Approximate values from a learned model for real and hypothetical materials (not simulated directly).

Within ML-HSE06, BiScTe₃ [P2₁2₁2₁] is found to have an estimated lowest direct energy gap with spin–orbit effects of 0.65 eV.
Bi₆CaSr₂Ba₃Cs₆ [C2] was studied in ML-r2SCAN+rVV10, where its estimated lowest direct energy gap with spin–orbit effects equals 0.80 eV.
Within ML-r2SCAN+rVV10, UHgLiCl₆ [P312] is found to have an estimated lowest direct energy gap with spin–orbit effects of 0.75 eV.
Ge₃TeS₂ [Cmc2₁] was studied in ML-HSE06, where its estimated lowest direct energy gap with spin–orbit effects equals 1.33 eV.
Ag₂Ba₃S₄ [C2/m] was studied in ML-HSE06, where its estimated lowest direct energy gap with spin–orbit effects equals 2.56 eV.
Tl2HfO3 [C2/m] was studied in ML-GW (G0W0 from r2SCAN), where its estimated lowest direct energy gap with spin–orbit effects equals 2.93 eV.
Within ML-r2SCAN+rVV10, Ge₃TeSe₂ [P3m1] is found to have an estimated lowest direct energy gap with spin–orbit effects of 0.53 eV.
Within ML-r2SCAN+rVV10, Ba₄F₄IBr₃ [P4mm] is found to have an estimated lowest direct energy gap with spin–orbit effects of 4.55 eV.
Ir₃ThNa₂Rb₉Br₆F₁₈ [Cmc2₁] was studied in ML-r2SCAN, where its estimated lowest direct energy gap with spin–orbit effects equals 0.92 eV.
Within ML-HSE06, Ba₂Ge₂TeS₃ [C2/c] is found to have an estimated lowest direct energy gap with spin–orbit effects of 2.04 eV.
CuLaPbTeSe₂ [Cmcm] was studied in ML-HSE06, where its estimated lowest direct energy gap with spin–orbit effects equals 1.45 eV.
Within ML-HSE06, PdCoBiO₆ [P3̄1c] is found to have an estimated lowest direct energy gap with spin–orbit effects of 1.03 eV.
TlYBa₉I₂F₂₀ [I4̄m2] was studied in ML-HSE06, where its estimated lowest direct energy gap with spin–orbit effects equals 5.30 eV.
SnNa₂GeP₂ [P3m1] was studied in ML-HSE06, where its estimated lowest direct energy gap with spin–orbit effects equals 1.58 eV.
Tl₃Nb₄Ta₂Na₃Te₁₂ [P3̄m1] was studied in ML-HSE06, where its estimated lowest direct energy gap with spin–orbit effects equals 0.74 eV.
KSeO₃F [I222] was studied in ML-r2SCAN+rVV10, where its estimated lowest direct energy gap with spin–orbit effects equals 4.57 eV.
Within ML-HSE06, AlHCl₂ [I4/mcm] is found to have an estimated lowest direct energy gap with spin–orbit effects of 5.91 eV.
Within ML-r2SCAN, Li6CoBiO7 [R3] is found to have an estimated lowest direct energy gap with spin–orbit effects of 1.58 eV.
Rb3K2InCl6 [C2/m] was studied in ML-HSE06, where its estimated lowest direct energy gap with spin–orbit effects equals 4.44 eV.
Within ML-HSE06, Ta₃TeI₄Cl₃ [P3m1] is found to have an estimated lowest direct energy gap with spin–orbit effects of 1.42 eV.
Within ML-r2SCAN+rVV10, FeLa₆Rb₃Sb₂Br₁₉ [P4₁] is found to have an estimated lowest direct energy gap with spin–orbit effects of 1.30 eV.
PaTl₂KTe₄ [P2/m] was studied in ML-r2SCAN+rVV10, where its estimated lowest direct energy gap with spin–orbit effects equals 0.47 eV.
Within ML-r2SCAN, K3LiCl4O12 [Cm] is found to have an estimated lowest direct energy gap with spin–orbit effects of 5.42 eV.
Within ML-r2SCAN, TbK₃SiGe₂H₂O₁₀ [P1̄] (remark: 4f levels left out) is found to have an estimated lowest direct energy gap with spin–orbit effects of 4.71 eV.